Output of a DFT surrogate for materials that may not exist (not calculations).

Calculations on a HfSi2 contact on ZnO (10-10) with ML-DFT (r2SCAN) yield an interface energy of -1.88 J/m^2. With ML-DFT (r2SCAN), we obtain for Pt7Zr (I4/mmm, no. 139) a plasma frequency ω_p of 4.53 eV.